Surrogate-model predictions for materials that may not exist:

We ran ML-r2SCAN on Ca3Pd4Bi2 intermetallic (C2/m) and found that its ⟨ε2^inter⟩ (800–2500 nm) is 24.0.
When ordered Nb3Zn0.5Mg0.5 (Cmmm) is calculated with ML-r2SCAN, the ⟨ε2^inter⟩ (800–2500 nm) is 54.4.
When the mercury indium germanide HgInGe (F-43m) is calculated with ML-r2SCAN, the ⟨ε2^inter⟩ (800–2500 nm) is 25.4.
When Zr8Ga3Re intermetallic (P4/mmm) is calculated with ML-r2SCAN, the ⟨ε2^inter⟩ (800–2500 nm) is 38.3.
When Ca2GaSn intermetallic (Amm2) is calculated with ML-r2SCAN, the ⟨ε2^inter⟩ (800–2500 nm) is 8.4.
We ran ML-r2SCAN on BaPd9Au2 (I41/amd) and found that its ⟨ε2^inter⟩ (800–2500 nm) is 43.2.
When AlFe2RuPt2Rh (Pmmm) is calculated with ML-r2SCAN, the ⟨ε2^inter⟩ (800–2500 nm) is 43.5.
We ran ML-r2SCAN on Ba5Mg5In intermetallic (P-6m2) and found that its ⟨ε2^inter⟩ (800–2500 nm) is 35.7.
We ran ML-r2SCAN on the chromium ruthenium silicide Cr6RuSi (Pm-3) and found that its ⟨ε2^inter⟩ (800–2500 nm) is 54.7.
We ran ML-r2SCAN on Sc3Ni2Ga9 intermetallic (Immm) and found that its ⟨ε2^inter⟩ (800–2500 nm) is 35.7.
We ran ML-r2SCAN+rVV10 on NaCdInBi2 intermetallic (P2/m) and found that its ⟨ε2^inter⟩ (800–2500 nm) is 9.3.
When the tantalum aluminum silver oxide Ta2Al8Ag5O16 (P4/nmm) is calculated with ML-r2SCAN, the ⟨ε2^inter⟩ (800–2500 nm) is 4.1.
When Er4Zn7Fe6Ge6Pd15 (Pmm2) is calculated with ML-r2SCAN, the ⟨ε2^inter⟩ (800–2500 nm) is 43.5.
We ran ML-r2SCAN on SrCa2NiPt4Au6 (Immm) and found that its ⟨ε2^inter⟩ (800–2500 nm) is 35.2.
When Ca3In2Cu8Si3Pd3 (R-3m) is calculated with ML-r2SCAN, the ⟨ε2^inter⟩ (800–2500 nm) is 38.6.
When the scandium zinc zirconium nitride Sc2ZnZrN (P4/mmm) is calculated with ML-r2SCAN, the ⟨ε2^inter⟩ (800–2500 nm) is 10.6.